Within ML-DFT-r2SCAN, a-HfO$_2$ with a crystalline Ti$_3$ScC$_4$ metal gate, with 4.5 O/nm² at the interface (remark: a learned potential made the glass) is found to have a work per unit area to separate the interface without relaxation of 4.04 J m⁻².
Ru3W on amorphous HfO2 with 4.5 O/nm² between them was studied in ML-DFT-r2SCAN (remark: a learned potential made the glass), where its work per unit area to separate the interface without relaxation equals 2.51 J m⁻².
a-Al$_2$O$_3$ with an AuTc metal gate, with 7 O/nm² at the interface was studied in ML-DFT-r2SCAN (remark: a learned potential made the glass), where its work per unit area to separate the interface without relaxation equals 2.07 J m⁻².
a-ZrO$_2$ with a Zn$_3$W metal gate, with 4.5 O/nm² at the interface was studied in ML-DFT-r2SCAN (remark: a learned potential made the glass), where its work per unit area to separate the interface without relaxation equals 2.61 J m⁻².